## Si0.53125Ge0.46875/Si0.4375Ge0.46875Sn0.09375 heterostructure on Ge(001)
ML-HSE06 with spin–orbit coupling results
remark: this method failed a lab check
conduction band offset of Si0.4375Ge0.46875Sn0.09375 with respect to Si0.53125Ge0.46875: 0.24 eV

## NaFe(SeO4)F·2H2O (space group P21/m), (001) face, from the bulk band edges
ML-HSE06 hybrid DFT results
VBM depth below vacuum: 5.84 eV